Estimates, from a fitted model

For each compound: ML-estimated band gap [electron volts]; ML-estimated volume per atom [Å³]; ML-estimated thermal conductivity [W/(m K)]; ML-estimated bulk modulus [GPa]
Sb8Br2O11 | 2.9, 18.66, 1.5, 29.5
CuBiSe2 | 0.67, 24.3, 0.76, 49.9
Ba3Al2P4S16 | 3.6, 24.9, 1.1, 28.9
Li3TlF6 | 5.6, 11.10, 1.9, 50
Cm Sr5Gd3O9F | 5.3, 16.29, 1.3, 103
La2.75Sm0.25WCl3O6 | 3.8, 16.00, 1.4, 96
Cu3HBa2O6 | 1.3, 14.11, 2.4, 72
EuCuTeWO4 | 1.3, 16.11, 1.8, 79
Na2In2SiSe6 | 2.6, 27.9, 0.9, 23.0
Ru0.7Hf0.3S1.92 | 0.9, 17.27, 10, 94
YZrAgS4 | 1.8, 22.9, 1.4, 72
TlAlTe2 | 1.3, 30.8, 0.61, 23.0
MgLiCl3 (#62) | 8.0, 20.0, 1.8, 32.3
SrRu0.85Mg0.15O3 | 0.40, 12.26, 2.3, 168
SrB3H5O8 | 7.1, 8.96, 1.9, 51
Pbcn BaPdBr4 | 2.0, 32.4, 0.76, 20.4
Na2RbTmI6 | 3.8, 41.4, 0.46, 11.9
Ag2.99AsS3Tl0.01 | 2.1, 21.1, 0.32, 28.1
HfCdO3 (#148) | 4.5, 12.94, 6.1, 161
Ba4Gd0.2Sm1.8Cu2O9 | 1.9, 16.46, 1.8, 95
CuSb0.4As0.6S2 | 1.5, 20.0, 1.3, 48.1
AlZn2AgS4 | 3.2, 20.3, 1.7, 75
Ba2CrSnO6 | 1.7, 13.45, 3.7, 150
AlH3NTeSeCl5 | 2.9, 21.7, 0.74, 11.9
InSb0.07As0.93 | 0.34, 28.3, 10, 58
bromine trichloride | 2.7, 28.9, 1.1, 7.0
RbYS4 | 2.6, 24.7, 1.7, 44.5
CuIn4.2Al0.8Te8 | 1.0, 32.9, 1.2, 30.6
ScGeTlSe4 | 1.4, 26.5, 0.68, 31.1
Na2AgBi0.44Sb0.56Br6 | 2.3, 30.8, 0.27, 19.4
Sr0.85Co0.15O | 2.8, 16.09, 2.2, 101
CsNbS2O7 | 3.8, 16.73, 1.5, 22.1